Approximate values from a learned model for real and hypothetical materials:

| crystal | symmetry | functional | lowest plasmon excitation energy [eV] |
|---|---|---|---|
| Y2NiAu3Li4 | P-4m2 | ML-r²SCAN | 10.1 |